{"formula": "BaTaAsF5", "sg": "P2_1", "xc": "ML-HSE06", "ΔEf [eV/atom]": -3.10}
{"formula": "SnHgCd4O4(BO3)2", "sg": "Pnma", "xc": "ML-r²SCAN", "ΔEf [eV/atom]": -1.65}
{"formula": "cesium potassium cobalt oxide CsK7Co8O16", "sg": "Cm", "xc": "ML-r²SCAN+U", "ΔEf [eV/atom]": -1.41}
{"formula": "Sc-Ni-Au-Zn compound Sc2NiAu2Zn3", "sg": "P-4m2", "xc": "ML-r²SCAN", "ΔEf [eV/atom]": -0.50}
{"formula": "Li15H6CuN7S", "sg": "Pmn21", "xc": "ML-r²SCAN+rVV10", "ΔEf [eV/atom]": -0.64}
{"formula": "strontium lanthanum nitride Sr5LaN4", "sg": "Cm", "xc": "ML-r²SCAN", "ΔEf [eV/atom]": -0.85}
{"formula": "sodium niobium oxide Na3NbO4", "sg": "Pmn2_1", "xc": "ML-r²SCAN", "ΔEf [eV/atom]": -2.41}
{"formula": "C18H12Cl2MnSe6", "sg": "P-1", "xc": "ML-r²SCAN+rVV10", "ΔEf [eV/atom]": -0.02}
{"formula": "V-Cu-Pt-W compound V7Cu2Pt5W6", "sg": "Pbcm", "xc": "ML-r²SCAN", "ΔEf [eV/atom]": -0.30}
{"formula": "Sc-Ir-Zn compound Sc6IrZn", "sg": "I4/mmm", "xc": "ML-r²SCAN", "ΔEf [eV/atom]": -0.35}
{"formula": "LaNi2Zn2", "sg": "C2/m", "xc": "ML-r²SCAN", "ΔEf [eV/atom]": -0.31}
{"formula": "Ra2YbPaO6", "sg": "P-421m", "xc": "ML-r²SCAN+U", "ΔEf [eV/atom]": -3.53}